Estimates, from a fitted model

For each compound: ML-estimated unit-cell parameter a [Å]; ML-estimated Young's modulus [GPa]; ML-estimated formation enthalpy per atom [eV/atom]; ML-estimated thermal conductivity [W/(m K)]
Ca3Be6B5S16F (P63/m, no. 176): 11.2, 72, -1.23, 2.70
europium iron silicide (Eu3Fe4Si4) (I-43m, no. 217): 6.9, 130, -0.49, 3.37
Sm3Te3Tl (P63/m, no. 176): 10.2, 60, -1.41, 2.89
cesium neodymium bromide (Cs3Nd2Br9) (R-3c, no. 167): 9.9, 20, -2.23, 0.421
sodium germanide (NaGe3) (Pm-3m, no. 221): 6.28, 52, -0.04, 20.8
Na0.39Li3.61H8N4 (I-4, no. 82): 6.07, 45, -0.46, 2.85
Ta0.93Nb0.07BO4 (I41/amd, no. 141): 6.31, 410, -2.97, 15.9
Mg0.97Pb0.03 (P63/mmc): 5.52, 47, -0.02, 68
Nd4Ti3S6O6 (R-3): 4.76, 130, -2.83, 1.74
lutetium palladium lead arsenide (Lu2Pd2Pb0.4As0.6) (P4/mbm, no. 127): 8.4, 100, -0.98, 13.9
Zr2Mn0.93Ge0.07C (P63/mmc): 3.79, 190, -0.62, 9.0
Gd0.16La0.84Co3 intermetallic (P63/mmc, no. 194): 5.73, 90, -0.13, 8.7
Mn0.91Zn3.09 intermetallic (P4/mmm, no. 123): 3.93, 130, -0.08, 27.0
hafnium cobalt germanide (HfCo6Ge6) (P6/mmm, no. 191): 4.98, 260, -0.32, 17.1
CeMnFeCoNi (Fm-3m, no. 225): 5.67, 120, -0.25, 7.8
K3Nb7.98O21Ru0.02 (P63/mcm, no. 193): 8.7, 110, -2.80, 2.15
rubidium hafnium silver fluoride (Rb3Hf2Ag3F12) (Ia-3d, no. 230): 9.1, 40, -2.95, 0.71
molybdenum oxide (Mo2O7) (Fd-3m, no. 227): 9.0, 100, -1.80, 5.9
calcium cadmium fluoride (CaCdF4) (I4/mcm, no. 140): 5.24, 90, -3.32, 2.71
Rb2PbI2F4 (I4/mmm, no. 139): 5.47, 21, -2.09, 0.62
Ti2CSe (P63/mmc, no. 194): 3.27, 260, -1.21, 21.6
RuW intermetallic (P63/mmc, no. 194): 2.75, 350, -0.02, 43.9
GeNb2V3 (P63/mmc, no. 194): 4.48, 230, -0.31, 13.7
zinc cadmium phosphide (Zn2.25Cd0.75P2) (P42/nmc, no. 137): 6.3, 80, -0.32, 2.55